Estimates, from a fitted model

Columns: ML-estimated enthalpy of formation ΔH_f [eV/atom]; ML-estimated elastic modulus [GPa]; ML-estimated highest phonon frequency [cm⁻¹]
YHo: -0.08, 63, 140
BaHf3F14: -4.07, 55, 640
In2Cu: -0.08, 74, 170
MgN<sub>2</sub>: -0.31, 112, 1700
Li<sub>3</sub>H<sub>7</sub>Ru: -0.35, 61, 1800
La<sub>2</sub>Be<sub>17</sub>: -0.14, 228, 810
Mo<sub>3</sub>Ru<sub>2</sub>Br<sub>10</sub>O<sub>7</sub>: -1.05, 24.0, 860
Ce0.89Y0.11O1.75: -3.83, 197, 510
CeP<sub>3</sub>: -0.96, 102, 410
N<sub>17</sub>Si<sub>4</sub>: 0.06, 49.5, 1800
NaRuNO: -0.72, 134, 800
RbCu2Sb2Br11: -0.77, 16.2, 230
NaAgSe (Pnma): -0.68, 43.7, 190
Li<sub>0.66</sub>Mn<sub>0.04</sub>Co<sub>0.96</sub>O<sub>2</sub>: -1.60, 140, 700
Ni<sub>3</sub>As: -0.32, 147, 300
Be3P2: -0.49, 178, 680